Values estimated by a neural network for materials that may not exist.

Calculations on TlHgO(OH)2F (P21) with ML-HSE06+D3 yield an estimated electronic band gap of 1.86 eV.
Calculations on tetragonal CuSn$_2$AlTe$_4$ (I-42m) with ML-DD-RSH-CAM with spin-orbit coupling yield an estimated electronic band gap of 0.52 eV.
With ML-hybrid DFT (HSE06), we obtain for monoclinic Y$_6$AlS$_5$ (C2/m) an estimated electronic band gap of 0.00 eV.
With ML-hybrid DFT (HSE06), we obtain for monoclinic CsInSb$_4$ (C2) an estimated electronic band gap of 1.29 eV.
Calculations on triclinic K$_6$La$_2$Pa$_3$Ta$_3$Cu$_2$O$_{23}$ (P-1) with ML-hybrid DFT (HSE06) yield an estimated electronic band gap of 3.56 eV.
Calculations on monoclinic Cu$_2$Ni$_{10}$Ge$_3$Pd$_6$ (P2$_1$/c) with ML-hybrid DFT (HSE06) yield an estimated electronic band gap of 0.00 eV.
With ML-hybrid DFT (HSE06), we obtain for orthorhombic Mg$_2$ZnTe$_3$ (Pnnm) an estimated electronic band gap of 2.86 eV.
Calculations on orthorhombic AgGe$_2$IrO$_8$ (Cmmm) with ML-hybrid DFT (HSE06) yield an estimated electronic band gap of 0.89 eV.